Rough figures, taken from calculations and perturbed at random.

When Sn incorporated on Ge or Si sites at the boundary between the Ge layer and the underlying Si(111) (1.95×10¹⁴ per cm²) is treated with approximate DFT-HSE06, the relative energy E_rel on an interior Ge lattice site (main interface site taken as zero) is about 0.10 eV.
System: indium sitting on aluminum or gallium sites where the Al₀.₂₅Ga₀.₇₅N layer meets the underlying GaN(0001) (2.85×10¹⁴ per cm²); functional: approximate DFT-HSE06; site energy w.r.t. the main interface site (substituting for Ga, 1st GaN atomic layer): 0.05 eV.
The short answer is that the approximate DFT-HSE06 ΔE (main interface site → interstitial site in bulk GaAs) for the fluorine interstitial at the interface between In₀.₂₅Ga₀.₇₅As and the GaAs(001) substrate (1.56×10¹⁴ per cm²) is about 0.2 eV.
Density functional theory with approximate DFT-r2SCAN puts the site energy w.r.t. the main interface site (substituting for Ge, 1st Si₀.₅Ge₀.₅ atomic layer) for Al in place of Ge or Si at the interface of Si0.5Ge0.5 on Ge(001) (1.55×10¹⁴ per cm²) (remark: the alloy is an ordered stand-in) at 0.09 eV.
Turning to Ga in place of Ge or Si at the interface of Si on Si0.75Ge0.25(001) (1.66×10¹⁴ per cm²) (remark: the alloy is an ordered stand-in), the approximate DFT-r2SCAN energy at the Si site in the sixth atomic layer of Si₀.₇₅Ge₀.₂₅ relative to the main interface site amounts to about -0.04 eV.
When beryllium sitting on aluminum or gallium sites where the AlAs layer meets the underlying GaAs(001) (1.56×10¹⁴ per cm²) is treated with approximate DFT-r2SCAN, the energy at the Ga site in the second atomic layer of GaAs relative to the main interface site is 0.0 eV.
Based on approximate DFT-HSE06, the E_rel (Al site, AlN interior, main interface site = 0) for tin sitting on aluminum or gallium sites where the AlN layer meets the underlying GaN(0001) (2.85×10¹⁴ per cm²) is estimated at 0.24 eV.
Q: What is the approximate DFT-r2SCAN site energy w.r.t. the main interface site (substituting for Ge, 1st Si₀.₅Ge₀.₅ atomic layer) for Bi_Ge or Bi_Si at the Si₀.₅Ge₀.₅/Ge(001) heterointerface (1.55×10¹⁴ per cm²) (remark: the alloy is an ordered stand-in)? A: about -0.02 eV.
If approximate DFT-HSE06 is used for Mn replacing Al, Ga or In at the interface of In₀.₅Al₀.₅P grown on (001) In₀.₅Ga₀.₅P (1.55×10¹⁴ per cm²), the resulting E_rel (Ga site, In₀.₅Ga₀.₅P interior, main interface site = 0) is -0.01 eV.
Property: energy on the substitutional site in the first atomic layer of Si relative to the main interface site; system: Sb substituting for Ge or Si at the Si₀.₅Ge₀.₅/Si(111) heterointerface (1.95×10¹⁴ per cm²) (remark: the alloy is an ordered stand-in); approximate DFT-r2SCAN value: about 0.00 eV.
Approximate DFT-HSE06 puts the ΔE (main interface site → interfacial interstitial site) for F as an interstitial at the interface of Si0.75Ge0.25 on Si(110) (1.19×10¹⁴ per cm²) (remark: the alloy is an ordered stand-in) at about 0.0 eV.
For the energy at the Si site in the second atomic layer of Si₀.₅Ge₀.₅ relative to the main interface site for Zn in place of Ge or Si at the interface of Si0.5Ge0.5 on Si(110) (1.19×10¹⁴ per cm²) (remark: the alloy is an ordered stand-in), the approximate DFT-HSE06 value is about 0.0 eV.
The E_rel (Ga site, GaAs interior, main interface site = 0) that approximate DFT-r2SCAN assigns to manganese sitting on aluminum or gallium sites where the Al₀.₂₅Ga₀.₇₅As layer meets the underlying GaAs(001) (1.56×10¹⁴ per cm²) is 0.01 eV.
The approximate DFT-r2SCAN result for the E_rel (Si site, Si₀.₇₅Ge₀.₂₅ interior, main interface site = 0) of Mg substituting for Ge or Si at the Si/Si₀.₇₅Ge₀.₂₅(001) interface (1.66×10¹⁴ per cm²) (remark: the alloy is an ordered stand-in) is about 0.03 eV.
In the approximate DFT-HSE06 description of Sb substituting for Ge or Si at the Si/Si₀.₇₅Ge₀.₂₅(001) interface (1.66×10¹⁴ per cm²) (remark: the alloy is an ordered stand-in), the E(Ge site, Si₀.₇₅Ge₀.₂₅ atomic layer 3) − E(main interface site) is 0.0 eV.
For Zn replacing Al, Ga or In at the interface of In₀.₅Al₀.₅As grown on (001) In₀.₅Ga₀.₅As (1.44×10¹⁴ per cm²), the approximate DFT-HSE06 E_rel (Ga site, In₀.₅Ga₀.₅As interior, main interface site = 0) is -0.09 eV.
Note that the approximate DFT-r2SCAN E(Ga site, GaN atomic layer 3) − E(main interface site) for beryllium sitting on aluminum or gallium sites where the Al₀.₂₅Ga₀.₇₅N layer meets the underlying GaN(0001) (2.85×10¹⁴ per cm²) is -0.03 eV.
